Approximate values from a learned model for known or invented materials (not first-principles results)

When a neutral As monovacancy (V_{As}) in MgGeAs2 (magnesium germanium arsenide) [I-42d] (μ_As at the As-rich limit) is calculated with ML-DFT-r2SCAN, the formation energy E_f is 2.46 eV.
When a neutral N monovacancy (V_{N}) in Ti2Au2BN [P-3m1] (μ_N at the N-rich limit) is calculated with ML-DFT-r2SCAN, the formation energy E_f is 3.72 eV.
We ran ML-r2SCAN+rVV10 on a neutral Se vacancy in LuScSe3 [P21/m] (Se-rich) and found that its formation energy E_f is 4.02 eV.
When a neutral La vacancy in La8N [I4/mmm] (La-rich) is calculated with ML-DFT-r2SCAN, the formation energy E_f is 1.16 eV.
We ran ML-DFT-r2SCAN on a neutral Cd monovacancy (V_{Cd}) in Sr2Pt3CdSi4 [P-4m2] (μ_Cd at the Cd-rich limit) and found that its formation energy E_f is 0.95 eV.
When a neutral B monovacancy (V_{B}) in Sr2BN2I [Pnma] (μ_B at the B-rich limit) is calculated with ML-DFT-r2SCAN, the formation energy E_f is 5.05 eV.
When a neutral Cu vacancy in CuInSiS4 [I-4] (Cu-rich) is calculated with ML-DFT-r2SCAN, the formation energy E_f is 1.21 eV.
We ran ML-r2SCAN+rVV10 on a neutral Te monovacancy (V_{Te}) in CoSiTe4 [P1] (μ_Te at the Te-rich limit) and found that its formation energy E_f is 1.18 eV.
When a neutral N monovacancy (V_{N}) in YNi2B2N [I4/mmm] (μ_N at the N-rich limit) is calculated with ML-DFT-r2SCAN, the formation energy E_f is 2.81 eV.
When a neutral Sr monovacancy (V_{Sr}) in SrAu3Sn2 [C2/m] (μ_Sr at the Sr-rich limit) is calculated with ML-DFT-r2SCAN, the formation energy E_f is 3.20 eV.
When a neutral Be monovacancy (V_{Be}) in Zn4BeTe5 [I-4m2] (μ_Be at the Be-rich limit) is calculated with ML-DFT-r2SCAN, the formation energy E_f is 2.22 eV.
When a neutral La monovacancy (V_{La}) in La2PdRh [R3m] (μ_La at the La-rich limit) is calculated with ML-DFT-r2SCAN, the formation energy E_f is 2.98 eV.
We ran ML-r2SCAN+U on a neutral Si monovacancy (V_{Si}) in Sr2SiO4 (strontium orthosilicate) [R3c] (μ_Si at the Si-rich limit) and found that its formation energy E_f is 12.75 eV.
When a neutral O monovacancy (V_{O}) in SrLa2O4 [I4_1/acd] (μ_O at the O-rich limit) is calculated with ML-DFT-r2SCAN, the formation energy E_f is 6.55 eV.
We ran ML-DFT-r2SCAN on a neutral Si monovacancy (V_{Si}) in Fe3Si (triiron silicide) [Pm-3n] (μ_Si at the Si-rich limit) and found that its formation energy E_f is 2.67 eV.
We ran ML-r2SCAN+rVV10 on a neutral As monovacancy (V_{As}) in InGaAs2 [R3m] (μ_As at the As-rich limit) and found that its formation energy E_f is 2.32 eV.